1. triclinic Zn<sub>4</sub>Sn<sub>3</sub>WP<sub>16</sub>O<sub>48</sub> (space group P1): ML-DFT (r2SCAN) second-order elastic constant C<sub>33</sub> 59 GPa